# ML estimates (not calculations)

Task: estimate the ML-r²SCAN+rVV10 with HSE06 band edges result for the Cu (001)/rutile-type SiO2 (100) interface.
Answer: Φ_Bn 2.26 eV

Task: estimate the ML-r²SCAN+rVV10 with HSE06 band edges result for the Tl (0001)/Zr-ended SrZrO3 (101) interface.
Answer: Φ_Bn 1.77 eV